## Eu2SiO3I2 in I4/m, tetragonal
ML-HSE results
predicted VBM–CBM gap: 3.05 eV

## CaBe3Zn4FeSe9 in P1, triclinic
ML-HSE results
predicted VBM–CBM gap: 2.62 eV

## Bi7Au8Ga(La2Se6)8 in C2
ML-HSE06+D3 results
predicted VBM–CBM gap: 1.15 eV

## K2BeBiH in P21/m, monoclinic
ML-HSE results
predicted VBM–CBM gap: 2.04 eV

## PdCaSb in P42/mmc
ML-HSE results
predicted VBM–CBM gap: 0.00 eV

## CdAs2O6 (cadmium metaarsenate) in P-31m, trigonal
ML-HSE results
predicted VBM–CBM gap: 4.19 eV

## Ca(SAg)Br in P63mc
an ML model of an optimally tuned hybrid with spin-orbit coupling results
predicted VBM–CBM gap: 3.93 eV

## Sc6NiBi6Pd3Pt2 in Cc
ML-HSE results
predicted VBM–CBM gap: 0.09 eV

## YGeTaO6 in P312, trigonal
ML-DD-r2SCANH with spin-orbit coupling results
predicted VBM–CBM gap: 6.18 eV

## K2Mn2USe6 in C2/m, monoclinic
ML-HSE results
predicted VBM–CBM gap: 0.46 eV

## Cu3MnO4 in Pm-3m
ML-HSE results
predicted VBM–CBM gap: 0.08 eV

## Ra5SrO6 in P4132
an ML model of an optimally tuned hybrid with spin-orbit coupling results
predicted VBM–CBM gap: 3.62 eV

## V3S4Se2 in C2/m, monoclinic
ML-HSE results
predicted VBM–CBM gap: 0.00 eV

## K4SnS4 in P-421c, tetragonal
ML-QSGW results
predicted VBM–CBM gap: 5.36 eV

## LiTm3MoBr3O6F in P63mc, hexagonal
ML-HSE results
remark: 4f levels left out
predicted VBM–CBM gap: 2.85 eV

## Li2AcInSe4 in P3121, trigonal
ML-DD-RSH-CAM with spin-orbit coupling results
predicted VBM–CBM gap: 3.23 eV

## Zn2Be11S12 in C2, monoclinic
ML-GW (G0W0 from r2SCAN) results
predicted VBM–CBM gap: 3.11 eV

## Ba4Eu4Zn3PtO15 in P63mc, hexagonal
ML-HSE results
predicted VBM–CBM gap: 2.59 eV

## ordered Ba0.5Sr0.5CaZnP2 in P-3m1, trigonal
ML-HSE results
predicted VBM–CBM gap: 0.94 eV

## RhPdZnSn in F-43m, cubic
ML-HSE results
predicted VBM–CBM gap: 0.00 eV

## Sr3ZrTi2O9 in P-3m1
ML-HSE results
predicted VBM–CBM gap: 3.77 eV

## Sr4La3ScAl4O16 in Pccm, orthorhombic
ML-HSE results
predicted VBM–CBM gap: 4.94 eV

## Ba3MgFe2O9 in P-3m1, trigonal
ML-HSE results
predicted VBM–CBM gap: 0.00 eV

## Cu2ZrGe2S5 in C2/m, monoclinic
ML-HSE results
predicted VBM–CBM gap: 0.78 eV